- Ba2Nb2O7 (Cmc21), Hf on Nb's site: ML-HSE (remark: further charges may be stable) (0/−) charge transition level above the VBM 0.79 eV
- β-Al0.25In0.25Ga1.5O3/β-AlGaO3 on β-Al0.75Ga1.25O3(−201): an ML model of a dielectric-dependent hybrid with spin–orbit coupling (remark: this method failed a lab check) valence band offset E_v(β-Al0.25In0.25Ga1.5O3) − E_v(β-AlGaO3) 0.39 eV
- InPt9Ta2 (Cm, #8): ML-r²SCAN shear modulus μ 91 GPa
- Si0.59375Ge0.40625/Al0.25Ga0.75As0.75Sb0.25 on GaAs(001): ML-HSE06 with spin–orbit coupling (remark: this method failed a lab check) valence band offset E_v(Si0.59375Ge0.40625) − E_v(Al0.25Ga0.75As0.75Sb0.25) -0.09 eV
- Cu3NbSe3Te(11-20) slab (R3m, #160): ML-r²SCAN ionization energy 4.73 eV
- P213 OsSi(110) on P-4m2 HgCdTe2(100) [zincblende (110)]: ML-r2SCAN+rVV10 with HSE06 band edges valence band offset E_v(OsSi) − E_v(HgCdTe2) 0.70 eV
- VPO4 (P21): ML-r²SCAN heat of formation -2.54 eV/atom
- Al8InO24Sc7 (P-1, #2): ML-r2SCANh static k value 17.5